These calculated values have been blurred a little, so none is exact

Q: What does approximate HSE06 give for the Fe$_{\mathrm{Ga}}$-N$_{\mathrm{O}}$ associate in β-Ga$_2$O$_3$ [C2/m]?
A: The binding energy (positive if they attract) (Fe_Ga(0) + N_O(-1) → Fe_Ga–N_O(-1)) is -0.4 eV.

Q: What does approximate HSE06 give for the F$_{\mathrm{O}}$-V$_{\mathrm{Ti}}$ associate in rutile (TiO$_2$) (remark: sensitive to the host's soft mode; F_O–v_Ti(+2) can rearrange into a lower defect; the host may rearrange around F_O–v_Ti(+2); a lower state of F_O–v_Ti(+2) may be missing; F_O–v_Ti can rearrange into a lower defect; the host may rearrange around v_Ti(0))?
A: The binding energy (positive if they attract) (Fermi level at the host's own trapped hole's level) is 0.12 eV.

Task: estimate the approximate HSE06 result for the Y$_{\mathrm{Hf}}$-V$_{\mathrm{O}}$ associate in HfO$_2$ [Pca2$_1$].
Answer: binding energy (positive if they attract) (Y_Hf(0) + v_O(+2) → Y_Hf–v_O(+2)) 0.59 eV

Task: estimate the approximate HSE06 result for the La$_{\mathrm{Zr}}$-Ta$_{\mathrm{Zr}}$ associate in m-ZrO$_2$.
Answer: transition level above valence band (+1/0) 0.47 eV

Q: What does approximate HSE06 give for the Se$_{\mathrm{S}}$-H$_{\mathrm{i}}$ associate in 2H-MoS$_2$?
A: The transition level below conduction band (+1/0) is 1.22 eV.

Q: What does approximate HSE06 give for the Cl$_{\mathrm{Se}}$-H$_{\mathrm{i}}$ associate in 2H-WSe$_2$ [P6$_3$/mmc]?
A: The binding energy (positive if they attract) (Cl_Se(0) + H_i(0) + e⁻ → Cl_Se–H_i(-1)) is 0.84 eV.

Task: estimate the approximate HSE06 result for S on O's site next to a vacancy of O in α-quartz SiO2 [P3221] (remark: S_O–v_O(+2) has rearranged away from the named sites; S_O–v_O(+2) may not be converged; S_O(+2) may not be converged; the host may rearrange around S_O(+2)).
Answer: binding energy (positive if they attract) (Fermi level at the valence band's top) -1.12 eV

Q: What does approximate HSE06 give for the Si$_{\mathrm{In}}$-V$_{\mathrm{In}}$ associate in bixbyite In$_2$O$_3$ (remark: the host may rearrange around Si_In–v_In(+1))?
A: The transition level above valence band (+1/-2) is 1.97 eV.

Q: What does approximate HSE06 give for H diffusing interstitially in CdTe (q=-1)?
A: The migration barrier (in all three dimensions) is 0.42 eV.

Task: estimate the approximate HSE06 result for B on Si's site next to interstitial C in diamond cubic Si [Fd-3m].
Answer: binding energy (positive if they attract) (B_Si(-1) + C_i(0) → B_Si–C_i(-1)) 1.05 eV

Task: estimate the approximate HSE06 result for Al on Si's site next to interstitial C in 4H-SiC [P63mc].
Answer: binding energy (positive if they attract) (between neutral defects) 2.4 eV

Task: estimate the approximate HSE06 result for Fe on Al's site in wurtzite AlN [P63mc].
Answer: transition level above valence band (0/-1) 3.33 eV